Properties predicted by machine learning for possibly hypothetical materials (not first-principles results):

formula  space group  system  functional  remark  result
amorphous aluminum silicon oxynitride (Al0.59Si0.41O0.943N0.508)  -  -  ML-DFT (r2SCAN)  a learned potential made the glass  estimated energy gap including band tails 3.36 eV
(10-17)-oriented rhombohedral Ge2Ir4O3 surface  No. 166  -  ML-DFT (PBEsol)  -  surface formation energy 1.08 J/m2
monoclinic Ba2ZrZn2P2O11  No. 12  -  ML-r²SCAN, quasi-harmonic to first order  -  αV/3 at 300 K (r2SCAN) 8.2 ×10⁻⁶ K⁻¹
GaN/AlBO3 interface  -  -  ML-r²SCAN with hybrid band edges  a learned potential made the glass; this method failed a lab check  electron barrier from GaN into AlBO3 3.80 eV
MoSeS  P-3m1  Se on Mo's site  ML-r²SCAN+rVV10 with HSE06 band edges  further charges may be stable  (1−/0) CTL above the VBM 0.64 eV
BaBiPO5  Cc  -  ML-DFT (r2SCAN)  without LO-TO splitting  highest-frequency Γ mode without LO–TO splitting 1035 cm^-1
(40-1)-oriented monoclinic Bi2Mo3Se3 surface  No. 12  -  ML-r²SCAN+rVV10  -  surface formation energy 0.33 J/m2
BiOI monolayer/Au(111)  -  -  ML-r²SCAN+rVV10  -  work of adhesion W_adh for rigid separation 0.43 J/m2
a-Sb0.42Se0.38S0.14Te0.06  -  -  ML-DFT (r2SCAN)  a learned potential made the glass  total dielectric constant (electronic + ionic) 30.4
amorphous niobium silicon hafnium oxynitride (Nb0.71Si0.22Hf0.07O0.988N0.912)  -  -  ML-r²SCAN+rVV10  a learned potential made the glass  volumetric mass density 5.04 g/cm^3
rhombohedral Ca3WO6  No. 148  missing O atom (VO), in the growth regime where the defect forms most readily  ML-r²SCAN with HSE06 band edges  further charges may be stable  defect formation energy at mid-gap -0.15 eV
a-Al0.47Si0.38Ti0.15O1.77  -  -  ML-hybrid DFT (HSE06)  a learned potential made the glass  estimated energy gap including band tails 4.46 eV
film of LuIr2(110) on KErS2(10-14)  -  -  ML-r²SCAN+rVV10 with HSE06 band edges  this method failed a lab check; 4f levels left out  n-type SBH 0.91 eV
Au(001)/MoO3(100)  -  -  ML-r²SCAN+rVV10 with HSE06 band edges  -  n-type SBH 0.41 eV
orthorhombic Sr8Al2Ga2Au5  No. 67  -  ML-DFT (r2SCAN)  -  shear modulus μ 17.3 GPa
monoclinic Ba2PdPb  No. 11  -  ML-DFT (r2SCAN)  -  heat of formation -0.65 eV atom⁻¹
a-Te0.82Sn0.11As0.07  -  -  ML-r²SCAN with HSE06's shift  a learned potential made the glass; this method failed a lab check  estimated optical gap E_opt from Tauc extrapolation 0.34 eV
tetragonal NaBiGeS4  No. 126  -  ML-r²SCAN+rVV10  -  K0 29.0 GPa
Fm-3m Al(100) on P63/m LaBr3(11-20)  -  -  ML-r²SCAN+rVV10  this method failed a lab check  interfacial work of separation 0.15 J/m2
Ti2Pt3Ag  C2/m  -  ML-DFT (r2SCAN)  -  estimated electronic band gap 0.00 eV
orthorhombic BaLaAgTeS2  No. 63  -  ML-r²SCAN+rVV10  -  conduction-band effective mass 0.95 m0
Pd5In3/ZnO(000-1) interface  -  -  ML-r²SCAN with HSE06 band edges  this method failed a lab check  n-type SBH 0.44 eV
hexagonal Na3Sr3GaP4  No. 186  temp. 300 K  ML-r²SCAN+rVV10  -  kL (no isotope scattering) 1.64 W m-1 K-1
Co0.72B0.15Mo0.13 amorphous alloy  -  -  ML-DFT (r2SCAN)  a learned potential made the glass  volumetric mass density 8.80 g/cm^3
GdSi on c-BN(001)  -  -  ML-DFT (r2SCAN)  -  energy per unit interface area 3.20 J/m2
triclinic C10H15TaO2  No. 2  -  ML-r²SCAN+rVV10  -  mh 9.6 m0
orthorhombic Ga2MgSiS4  No. 31  -  ML-r²SCAN, without spin-orbit coupling, averaged at 300 K, over all directions  -  mean hole effective mass mh* 0.79 m0
BaSnO3/AgNbO3 heterojunction grown on SrTiO3(001)  -  -  an ML model of a dielectric-dependent hybrid + SOC  this method failed a lab check  hole barrier from BaSnO3 into AgNbO3 -1.38 eV
I4/mmm WSi2(110) on F-43m ZnS(111)A, fit 2  -  -  ML-r²SCAN+rVV10 with HSE06 band edges  this method failed a lab check  n-type SBH 1.65 eV
orthorhombic Cs3KTiZnMoF12  No. 74  -  ML-r²SCAN+U  -  mh 16.3 m0
Y3NbAl8  R3m  -  ML-DFT (r2SCAN)  -  shear modulus μ 79 GPa
K(110) on SrHfO3(001) (orthorhombic perovskite structure)  -  -  ML-r²SCAN+rVV10  this method failed a lab check  interfacial work of separation 0.51 J/m2